Read every value below as a machine-learned estimate of what the stated method would give, not as a calculation or measurement. Some random noise has been added.

For the solute segregation energy (energy with the dopant at its preferred interface site less that with it in the semiconductor) for antimony occupying one Si site at the buried interface of amorphous SiO₂-covered Si(001) (remark: an idealized interface; a learned potential made the glass), the ML-predicted DFT-r2SCAN value is about -0.22 eV.
Applied to arsenic on the Si sublattice at the interface that SiGe(001) forms with CoSi (FeSi type) (remark: an idealized interface), ML-predicted DFT-r2SCAN gives the dopant segregation energy (positive if the dopant prefers the semiconductor interior to every interface site) as about -0.8 eV.
For reference, the ML-predicted DFT-r2SCAN bulk-to-interface transfer energy (dopant energy at the best interface site minus that in the semiconductor) for the TaC (rock salt)/Ge(001) heterointerface hosting bismuth on the Ge sublattice (remark: an idealized interface) is -1.3 eV.
We consider the Nb/Si(110) interface with zinc occupying one Si site (remark: an idealized interface), for which the ML-predicted DFT-r2SCAN segregation energy (best interface site versus semiconductor bulk, negative values favour pile-up) is -2.2 eV.
The value we adopt for the ML-predicted DFT-r2SCAN dopant segregation energy of one oxygen atom in an interstitial position placed at the amorphous SiO₂-on-Ge(001) interface (remark: an idealized interface; a learned potential made the glass) is about -0.3 eV.
We consider an extra boron atom between lattice sites where PdSi meets Si(110) (remark: an idealized interface), for which the ML-predicted DFT-r2SCAN minimum segregation energy (interface minus semiconductor interior, at the most favourable site) is -2.64 eV.
What does ML-predicted DFT-r2SCAN give for the segregation energy (dopant energy at the best interface site minus that inside the semiconductor) of the selenium-on-Si substitution at the plane of contact between Sn (white tin) and Si(111) (remark: an idealized interface)? -2.2 eV.
We report the ML-predicted DFT-r2SCAN energy of segregation (dopant at the optimal interface site minus dopant in the semiconductor) for selenium on the Si sublattice at the plane of contact between Mo₃Ga and Si(110) (remark: an idealized interface) as -2.8 eV.
ML-predicted DFT-r2SCAN puts the dopant segregation energy for a substitutional boron atom at the junction of Rh₂Si (Co2Si type) and Si(110) (remark: an idealized interface) at -0.3 eV.
At the ML-predicted DFT-r2SCAN level, the dopant segregation energy (positive if the dopant prefers the semiconductor interior to every interface site) for a single iron interstitial at the plane of contact between Ir and Si(111) (remark: an idealized interface) is -1.7 eV.
For the nickel interstitial at the interface of Si(111) with an overlayer of W (remark: an idealized interface), we find the ML-predicted DFT-r2SCAN segregation energy (best interface site versus semiconductor bulk, negative values favour pile-up) to be -1.7 eV.
Applied to a single antimony atom replacing Si in the interfacial region of ZrPt₃/SiGe(110) (remark: an idealized interface), ML-predicted DFT-r2SCAN gives the solute segregation energy (energy with the dopant at its preferred interface site less that with it in the semiconductor) as -1.4 eV.
The ML-predicted DFT-r2SCAN result for the interfacial dopant segregation energy of nickel at an interstitial site placed at the Hf₂Cu (relaxed from COD 1524980)-on-Si(110) interface (remark: an idealized interface) is about -1.07 eV.
